Rough figures, taken from calculations and perturbed at random

4H-SiC, F_C-Ga_Si complex by approximate HSE06 → binding energy, neutral complex from neutral partners 3.77 eV
polar orthorhombic HfO2, Si in place of one Hf atom next to substitutional Sr on the Hf sublattice by approximate HSE06 (remark: some electrons of Si_Hf–Sr_Hf(-4) may be the host's own) → ε(-2/-4) referenced to the valence band edge 5.76 eV
CaF2 (space group Fm-3m), nearest-neighbor pair of interstitial H and substitutional Y on the Ca sublattice by approximate HSE06 (remark: Y_Ca–H_i(+2) is lower with its parts further apart) → binding energy with the Fermi level at the host's own trapped hole's level -0.47 eV
alpha-Al2O3 (space group R-3c), Hf occupying one Al site next to a single C atom replacing O by approximate HSE06 (remark: C_O–Hf_Al(-3) has rearranged away from the named sites; the host may rearrange around C_O–Hf_Al(-3)) → position of the -1/-3 level above the VBM 8.09 eV
zinc-blende InP, Si on the In site paired with a missing P atom by approximate HSE06 → position of the +3/+2 level above the VBM 0.24 eV
anatase TiO2, F at an O site paired with a Ti vacancy by approximate HSE06 (remark: the host may rearrange around F_O–v_Ti(+2); the host may rearrange around F_O–v_Ti(+1)) → charge transition level (+2/+1) below the conduction band minimum 3.17 eV
MgO (space group Fm-3m), Ti on Mg's site next to a vacancy of O by approximate HSE06 → binding energy (positive if they attract) (Ti_Mg(0) + v_O(0) → Ti_Mg–v_O(0)) 0.78 eV
α-quartz SiO2, substitutional Sn on the Si sublattice beside substitutional Sn on the Si sublattice by approximate HSE06 → binding energy evaluated at mid-gap -0.66 eV
GaSb (space group F-43m), migration of interstitial hafnium, zinc-blende, charge +1, unpaired electrons: 3 by approximate HSE06 (remark: If the spin changes on the way, to 1 unpaired electrons, the barrier in r2SCAN could be as low as 1.19 eV) → migration barrier (in all three dimensions) 1.47 eV
monoclinic Ga2O3, interstitial O in the first coordination shell of F at a site normally held by O by approximate HSE06 (remark: the host may rearrange around F_O–O_i(+2)) → binding energy (positive if they attract) (Fermi level at the host's own trapped hole's level) 0.09 eV
bulk 2H-MoS2, complex of N in place of one S atom and a S vacancy by approximate HSE06 (remark: N_S–v_S(-2) has its parts in two layers; at or just beyond a band edge in HSE06) → transition level above valence band (-1/-2) 1.63 eV
zincite (ZnO), F on O's site next to interstitial H by approximate HSE06 (remark: F_O–H_i(+2) is lower with its parts further apart) → energy released by the reaction F_O(+1) + H_i(+1) → F_O–H_i(+2) -0.39 eV
A-La2O3, nearest-neighbour pair of substitutional N on the O site and the H_i defect by approximate HSE06 (remark: the host may rearrange around N_O–H_i(+2); the host may rearrange around N_O(+1)) → complex binding energy, N_O(+1) + H_i(+1) → N_O–H_i(+2) 0.61 eV
diamond cubic Si, Zn_Si-O_i pair by approximate HSE06 → pair binding energy (Zn_Si(-2) + O_i(0) → Zn_Si–O_i(-2)) -0.12 eV
bixbyite In2O3 (space group Ia-3), C on O's site next to Zr on In's site by approximate HSE06 (remark: the host may rearrange around C_O–Zr_In(+5); C_O–Zr_In(+5) may not be converged; C_O–Zr_In(+2) has rearranged away from the named sites) → transition level above valence band (+5/+2) 1.77 eV
InGaZnO4 (space group P2/m), Li_Zn-Li_Zn pair, an ordered alloy by approximate HSE06 → pair binding energy (Li_Zn(-1) + Li_Zn(0) → Li_Zn–Li_Zn(-1)) -0.31 eV